Output of a DFT surrogate for real and hypothetical materials (not calculations)

crystal & symmetry & functional & C_abs/V of a small sphere in water (700–1350 nm) [μm²/μm³] \\
\hline
Mg8In2Al & P4/mmm & ML-r²SCAN & 2.15 \\
Ag2CdSb2 & P21/m & ML-r2SCAN+rVV10 & 4.90 \\
SrSc2AlRh & R-3 & ML-r²SCAN & 6.83 \\
AgB4Ti7 & P-3m1 & ML-r²SCAN & 5.58 \\